Estimates, from a fitted model

ML-estimated refractive index:
Zr₂P₂O = 3.55
BaNaF₃ (barium sodium fluoride) = 1.46
TlInO₂ (thallium indium oxide) = 2.47
Li₅Fe₀.₉₅Co₀.₀₅O₄ (lithium iron cobalt oxide) = 1.87
SmAl₃Fe₂O₈ (samarium aluminum iron oxide) = 1.97
LiCsSeO₄ = 1.55
Ca3Al2Ge3Se12 = 2.52
bromine monochloride = 2.08